Rough figures, taken from calculations and perturbed at random

[approximate HSE06] InGaZnO4 (space group P2/m), Si on Ga's site next to a vacancy of O, an ordered alloy: complex binding energy with E_F at the conduction band's bottom = 0.27 eV
[approximate HSE06] wurtzite GaN, P at a site normally held by N and a single Ca atom replacing Ga on neighbouring sites (remark: Ca_Ga–P_N can rearrange into a lower defect): complex binding energy, Ca_Ga(0) + P_N(0) → Ca_Ga–P_N(0) = -0.68 eV
[approximate HSE06] Hf0.5Zr0.5O2 in hafnia's polar orthorhombic form, with Hf and Zr in alternate (001) planes, Al_Hf-W_Hf pair: fixed-charge binding energy (q = +1) = 0.8 eV
[approximate HSE06] monoclinic HfO2, C on O's site next to interstitial F (remark: C_O–F_i(+5) can rearrange into a lower defect; C_O–F_i(+5) may not be converged; C_O–F_i(+4) can rearrange into a lower defect; C_O–F_i can rearrange into a lower defect): +5/+4 thermodynamic level below the CBM = 3.75 eV
[approximate HSE06] Si-I, complex of a zinc atom occupying a silicon site and a carbon atom at an interstitial site (remark: Zn_Si–C_i(+1) can rearrange into a lower defect; Zn_Si–C_i(+1) has rearranged away from the named sites; the host may rearrange around Zn_Si–C_i(+1); Zn_Si–C_i can rearrange into a lower defect): fixed-charge binding energy (q = +1) = 2.1 eV
[approximate HSE06] beta-Si3N4 (space group P63/m), interstitial H atom immediately neighbouring a single Ti atom replacing Si: binding energy (positive if they attract) (Ti_Si(0) + H_i(+1) → Ti_Si–H_i(+1)) = 0.36 eV
[approximate HSE06] α-Al2O3, 1NN complex of one O atom in an interstitial position with the Ge_Al substitutional defect: binding energy for Ge_Al(+1) + O_i(+1) → Ge_Al–O_i(+2) = -0.07 eV
[approximate HSE06] α-quartz SiO2 (space group P3221), Hf at a site normally held by Si next to interstitial H: defect-pair binding energy for Hf_Si(0) + H_i(-1) → Hf_Si–H_i(-1) = 0.54 eV
[approximate HSE06] bixbyite Y2O3, Al_Y substitution: position of the +1/0 level above the VBM = 0.87 eV
[approximate HSE06] 4H-SiC (space group P63mc), vacant C site adjacent to P on the Si sublattice: (0/-1) level measured from the valence band maximum = 1.72 eV
[approximate HSE06] bixbyite In2O3, Si_In-Si_In complex: defect-pair binding energy for Si_In(+1) + Si_In(+1) → Si_In–Si_In(+2) = 0.86 eV
[approximate HSE06] wurtzite AlN, Y_Al-V_N pair: transition level above valence band (+2/+1) = 0.87 eV
[approximate HSE06] zinc-blende CdTe, V_Te-V_Te complex: charge-conserving binding energy for v_Te(+2) + v_Te(+2) → v_Te–v_Te(+4) = -0.95 eV
[approximate HSE06] cubic Sc2O3, Al_Sc-N_O pair: charge-conserving binding energy for Al_Sc(0) + N_O(+4) → Al_Sc–N_O(+4) = 1.09 eV
[approximate HSE06] CaF2, Cr atom at an interstitial site in the +3 charge state, fluorite-type, unpaired electrons: 3: hopping barrier for long-range diffusion (in all three dimensions) = 2.2 eV
[approximate HSE06] hafnon, HfSiO4, nearest-neighbor pair of the oxygen vacancy and phosphorus at a silicon site: energy released by the reaction P_Si(-1) + v_O(0) → P_Si–v_O(-1) = 0.98 eV
[approximate r2SCAN] ZnTe (space group F-43m), Mo_int carrying total charge 0, zinc-blende (remark: The search reached its limit of time before it had tried every likely hop, so a lower path is likelier than usual; At the highest saddle the closed shell isn't the lowest electronic state; If the spin changes on the way, to 4 unpaired electrons, the barrier in r2SCAN could be as low as 0.58 eV; If the spin changes on the way, to 4 unpaired electrons, the barrier in HSE06 could be as low as 0.59 eV; If the spin changes on the way, to 2 unpaired electrons, the barrier in r2SCAN in the smaller cell could be as low as 1.16 eV): migration barrier (in all three dimensions) = 2.04 eV
[approximate HSE06] bulk 2H-MoS2, fluorine substituting for sulfur paired with a rhenium atom occupying a molybdenum site (remark: the donor level of Re_Mo is probably too deep): binding energy when E_F lies at the valence band's top = -0.32 eV
[approximate HSE06] monoclinic Ga2O3, Ti on Ga's site next to Zr on Ga's site: fixed-charge binding energy (q = +1) = -0.1 eV
[approximate r2SCAN] SiGe, Be atom at an interstitial site [+2], ordered zinc-blende: kinetic barrier to long-range diffusion (in all three dimensions) = 0.47 eV
[approximate HSE06] rock-salt MgO, Ga_Mg substitution paired with a vacant O site: +2/+1 level, VBM-referenced = 2.83 eV
[approximate HSE06] GaAs (space group F-43m), Sb_i in the +1 charge state, zinc-blende: migration barrier (in all three dimensions) = 1.09 eV
[approximate HSE06] zinc-blende InP, C occupying one P site immediately neighbouring one Cd atom in place of a host In atom (remark: C_P–Cd_In can rearrange into a lower defect): binding energy (positive if they attract) (Fermi level at the conduction band's bottom) = -0.2 eV
[approximate r2SCAN] WSe2 (space group P63/mmc), Ge_i in the 0 charge state, bulk 2H, unpaired electrons: 2 (remark: r2SCAN's barrier changed by -0.14 eV from the smaller supercell to the larger, so it may not be converged in the cell's size; If the spin changes on the way, to 0 unpaired electrons, the barrier in r2SCAN could be as low as 0.63 eV; If the spin changes on the way, to 0 unpaired electrons, the barrier in HSE06 could be as low as 0.56 eV): energy barrier for diffusion (excluding formation) (within the (0 0 1) plane) = 0.95 eV